# ML estimates for materials that may not exist (not simulated directly)

We ran ML-r2SCAN+rVV10 with HSE06 band edges on the La$_2$Si$_2$O$_7$(001)/GeSb$_2$Te$_4$(0001) heterojunction and found that its valence offset (film less substrate) is -3.0 eV.
When C2/m Ga2O3(100) on I-42m Zr3GeO8(101) is calculated with ML-r2SCAN+rVV10 with HSE06 band edges, the valence offset (film less substrate) is -0.3 eV.
When the ZnAl$_2$Te$_4$(100)/cubic La$_2$O$_3$(110) heterojunction is calculated with ML-r2SCAN+rVV10 with HSE06 band edges, the valence offset (film less substrate) is -0.4 eV.
We ran ML-r2SCAN+rVV10 with HSE06 band edges on the BaSiO$_3$(001)/TaBO$_4$(110) heterojunction and found that its valence offset (film less substrate) is 0.8 eV.
When Fm-3m CaF2(110) on P42/mnm MgH2(100) is calculated with ML-r2SCAN+rVV10 with HSE06 band edges, the valence offset (film less substrate) is -3.8 eV.
We ran ML-r2SCAN+rVV10 with HSE06 band edges on Cm AlGa3N4(010) [wurtzite (11-20)] on F-43m InAs(100) and found that its valence offset (film less substrate) is -1.6 eV.
We ran ML-r2SCAN+rVV10 with HSE06 band edges on P-43m Cu3NbSe4(110) on Fm-3m MgS(100) and found that its valence offset (film less substrate) is 1.1 eV.
When R-3m La2GeI2(0001) on F-43m InP(100) is calculated with ML-r2SCAN+rVV10 with HSE06 band edges, the valence offset (film less substrate) is -0.1 eV.
When the BaHfN$_2$(001)/Si(110) heterojunction, coincidence cell 3 is calculated with ML-r2SCAN+rVV10 with HSE06 band edges, the valence offset (film less substrate) is 0.1 eV.
When the AlInN$_2$(010) [wurtzite (10-10)]/AlGaAs$_2$(112) [zincblende (110)] heterojunction is calculated with ML-r2SCAN+rVV10 with HSE06 band edges, the valence offset (film less substrate) is -1.3 eV.
We ran ML-r2SCAN+rVV10 with HSE06 band edges on the IrAs$_3$(110)/Si(111) heterojunction and found that its valence offset (film less substrate) is 0.9 eV.
We ran ML-r2SCAN+rVV10 with HSE06 band edges on the LaScO$_3$(100)/Ba$_2$CaWO$_6$(112) heterojunction and found that its valence offset (film less substrate) is 0.2 eV.
We ran ML-r2SCAN+rVV10 with HSE06 band edges on Fd-3m Y2Ti2O7(100) on P42/mnm TiO2(110) and found that its valence offset (film less substrate) is -0.4 eV.
When P-3m1 MgBr2(0001) on Pm-3m PbTiO3(100), fit 3 is calculated with ML-r2SCAN+rVV10 with HSE06 band edges, the valence offset (film less substrate) is -1.8 eV.
When Fm-3m SrO(100) on Pbam Bi2Al4O9(010) is calculated with ML-r2SCAN+rVV10 with HSE06 band edges, the valence offset (film less substrate) is 0.9 eV.
When the InNbO$_4$(010)/InGaO$_3$(0001) heterojunction, coincidence cell 2 is calculated with ML-r2SCAN+rVV10 with HSE06 band edges, the valence offset (film less substrate) is -0.2 eV.